Machine-learning estimates for known or invented materials (not first-principles results)

Calculations on YCoNiSnB₂O₉ (space group C2/m, no. 12) with ML-r2SCAN+rVV10 yield a me* of 8.7 m0.

With ML-r2SCAN+rVV10, we obtain for rhombohedral BaTiF₆(10-10) deposited on rhombohedral RbErS₂(0001) (remark: this method failed a lab check) a work per unit area to separate the interface into two free surfaces of 0.34 J/m².

Calculations on La₂Ti₂Au (space group Immm, no. 71) with ML-DFT (PBEsol) yield an electron-phonon resistivity at 300 K of 152 μΩ cm.

Calculations on the (10-14) surface of AgTeO₃ (space group R3, no. 146) with ML-r2SCAN meta-GGA yield a surface energy per unit area of 0.41 J/m².

Calculations on amorphous Ta0.7Al0.3O2.2 on Ge with ML-r2SCAN with hybrid band edges, after melting in r2SCAN (remark: this method failed a lab check) yield a CBM of Ta₀.₇Al₀.₃O₂.₂ relative to Ge of 1.91 eV.

With ML-r2SCAN+rVV10, we obtain for Os(0001) in contact with KCl(110) (remark: this method failed a lab check) a reversible work per unit area to separate the interface into two free surfaces of 0.51 J/m².

Calculations on the (1 3 0) surface of Ta₁₁FeAu₂₄ (space group C2, no. 5) with ML-r2SCAN meta-GGA yield a surface energy per unit area of 1.63 J/m².

Calculations on the junction between YₓBi₁₋ₓScO₃ (x = 0.5) and YLuO₃ on a (001) KTaO₃ substrate with an ML model of a dielectric-dependent hybrid + spin-orbit coupling (remark: this method failed a lab check) yield a VBM of Y₀.₅Bi₀.₅ScO₃ relative to YLuO₃ of 0.52 eV.

With ML-r2SCAN meta-GGA, we obtain for MgTiS₃ (space group P2₁/m, no. 11) a predicted E_gap of 0.80 eV.

Calculations on SrNb₂Al₅V₄Rh₂ (space group C2, no. 5) with ML-r2SCAN meta-GGA yield a predicted E_gap of 0.00 eV.

Calculations on the (0 0 1) surface of Ti₈Sn₂Te (space group C2/m, no. 12) with ML-DFT (PBEsol) yield a surface energy per unit area of 1.36 J/m².

With ML-r2SCAN+rVV10 with HSE06 band edges, we obtain for I4/mcm CuAl2(101) on P42/mnm MnF2(101) (remark: this method failed a lab check) an n-type barrier height of 2.00 eV.